Neural-network predictions for materials that may not exist.

| Formula | Functional | Remark | Electron barrier [eV] |
|---|---|---|---|
| ZrIr₃/InGaP₂(001) contact | ML-r2SCAN with HSE06 band edges | this method failed a lab check | 0.7 |
| CuGa₂/AlN(0001̄) contact | ML-r2SCAN with HSE06 band edges | this method failed a lab check | 2.3 |
| RhGa/AlGaN₂(0001) contact | ML-r2SCAN with HSE06 band edges | this method failed a lab check | 1.7 |
| YAg on 6H-SiC(0001) | ML-r2SCAN with HSE06 band edges | this method failed a lab check | 1.1 |
| HfPd3 on ZnO(10-10) | ML-r2SCAN with HSE06 band edges | this method failed a lab check | -0.1 |
| HfC on 3C-SiC(001) | ML-r2SCAN with HSE06 band edges | this method failed a lab check | 0.2 |
| ScAs/β-Ga₂O₃(010) contact | ML-r2SCAN with HSE06 band edges | this method failed a lab check | 0.2 |
| Pd₃Pb/α-Ga₂O₃(112̄0) contact | ML-r2SCAN with HSE06 band edges | this method failed a lab check | 1.1 |